formula & symmetry & functional & shear modulus [GPa] \\
\hline
K2AlHF4 & Pnma & ML-DFT-r2SCAN & 24.8 \\
TmY2Pd9 & P4/mmm & ML-DFT-r2SCAN & 59 \\
Cs2LiMnSi9S16 & R3c & ML-DFT-r2SCAN & 8.2 \\
strontium pyroniobate (Sr2Nb2O7) & Amm2 & ML-r²SCAN+rVV10 & 68 \\